These calculated values have been blurred a little, so none is exact

alpha-quartz SiO₂ (P3₂21), nearest-neighbor Hᵢ–Vac_O pair; approximate hybrid DFT (HSE06); E_bind (Vac_O[0] + Hᵢ[−] -> (Vac_O–Hᵢ)[−], positive if bound): 0.9 eV
4H-SiC (P63mc), C on Si's site next to Sc on Si's site; approximate hybrid DFT (HSE06); E_bind (C_Si[0] + Sc_Si[0] -> (C_Si–Sc_Si)[0], positive if bound): 0.87 eV
GaN, nearest-neighbor Vac_Ga–Sc_Ga pair; approximate hybrid DFT (HSE06) (remark: Sc_Ga–v_Ga can rearrange into a lower defect); E_bind (Sc_Ga[0] + Vac_Ga[2−] -> (Sc_Ga–Vac_Ga)[2−], positive if bound): -0.2 eV
h-BN, nearest-neighbor Hᵢ–Si_B pair; approximate hybrid DFT (HSE06); E_bind (neutral defects, positive if bound): 4.06 eV
monoclinic Ga₂O₃, nearest-neighbor Zr_Ga–C_O pair; approximate hybrid DFT (HSE06) (remark: C_O–Zr_Ga(+4) has rearranged away from the named sites; C_O–Zr_Ga(+4) may not be converged); E_bind (C_O[3+] + Zr_Ga[+] -> (C_O–Zr_Ga)[4+], positive if bound): -1.36 eV
sphalerite (ZnS), nearest-neighbor Vac_Zn–Ag_Zn pair; approximate hybrid DFT (HSE06) (remark: Ag_Zn–v_Zn can rearrange into a lower defect); E_bind (Ag_Zn[−] + Vac_Zn[0] -> (Ag_Zn–Vac_Zn)[−], positive if bound): 0.82 eV
monoclinic HfO₂ (P2₁/c), nearest-neighbor Cuᵢ–S_O pair; approximate hybrid DFT (HSE06) (remark: a level of S_O–Cu_i may be missing); E_bind (S_O[0] + Cuᵢ[2+] -> (S_O–Cuᵢ)[2+], positive if bound): 0.34 eV
monoclinic ZrO2 (P21/c), N on O's site next to interstitial H; approximate hybrid DFT (HSE06) (remark: N_O–H_i(+6) may not be converged); E_bind (Fermi level at the host's own trapped hole's level, positive if bound): -0.74 eV
AlN, nearest-neighbor Li_Al–C_N pair; approximate hybrid DFT (HSE06) (remark: C_N–Li_Al(+3) can rearrange into a lower defect; C_N–Li_Al can rearrange into a lower defect); E_bind (C_N[+] + Li_Al[+] + h⁺ -> (C_N–Li_Al)[3+], positive if bound): 5.72 eV
ZnO, nearest-neighbor Vac_Zn–Mg_Zn pair; approximate hybrid DFT (HSE06); E_bind (Mg_Zn[0] + Vac_Zn[+] -> (Mg_Zn–Vac_Zn)[+], positive if bound): -0.06 eV
tetragonal SrTiO3 (I4/mcm), interstitial H next to interstitial H; approximate hybrid DFT (HSE06) (remark: sensitive to the host's soft mode; the perfect host can distort, which the reference lacks); E_bind (neutral defects, positive if bound): 0.18 eV
wurtzite BeO, nearest-neighbor Hᵢ–B_Be pair; approximate hybrid DFT (HSE06) (remark: B_Be–H_i(-4) may not be converged); E_bind (B_Be[3−] + Hᵢ[−] -> (B_Be–Hᵢ)[4−], positive if bound): 0.79 eV
InGaZnO4 (P2/m), W on In's site next to Zn on Ga's site, an ordered alloy; approximate hybrid DFT (HSE06); E_bind (W_In[2+] + Zn_Ga[−] -> (W_In–Zn_Ga)[+], positive if bound): 0.22 eV
GaP, nearest-neighbor Zn_Ga–Si_Ga pair; approximate hybrid DFT (HSE06); E_bind (E_F at the CBM, positive if bound): 0.54 eV
bixbyite In2O3 (Ia-3), Al on In's site next to Zr on In's site; approximate hybrid DFT (HSE06); E_bind (neutral defects, positive if bound): -0.11 eV
rutile TiO₂, nearest-neighbor Mg_Ti–Mg_Ti pair; approximate hybrid DFT (HSE06) (remark: sensitive to the host's soft mode; Mg_Ti–Mg_Ti(-4) may not be converged); E_bind (Mg_Ti[2−] + Mg_Ti[2−] -> (Mg_Ti–Mg_Ti)[4−], positive if bound): 0.28 eV